Estimates, from a fitted model

# ML-estimated enthalpy of formation [eV per atom]; ML-estimated thermal conductivity [W/(m K)]; ML-estimated melting point T_m [kelvin]; ML-estimated bulk modulus B [GPa]
HoClSe is -2.3, 2.74, 1600, 33
HoTiSi2 is -0.8, 17.3, 2000, 110
PtS₃ is -0.31, 19.8, 1000, 42
MoO (molybdenum(II) oxide) is -1.4, 27.9, 1900, 230
Cs₂TiSe₃ is -1.4, 0.64, 1100, 18
BiS₀.₈₃Se₀.₁₇I is -0.39, 0.63, 810, 24
Si₄IN₅ is -1.1, 14.7, 1900, 130
Cr₃B₂ is -0.38, 33.0, 2200, 270
KMgCl₃ (potassium magnesium trichloride) is -2.3, 1.75, 830, 29
ZrRu₂O₆ is -1.9, 11.0, 1800, 230
Nd₃AsO₃ is -3.1, 2.22, 2200, 100
BaFe2F8 is -3.0, 2.07, 990, 45
Ti₀.₅₇Pb₀.₄₃O₂ is -2.3, 5.9, 1600, 180
Gd6KPt6ClO24 is -2.0, 3.40, 1700, 150
GaRu₂ is -0.14, 14.4, 1700, 240
I₂Au is -0.05, 1.08, 610, 17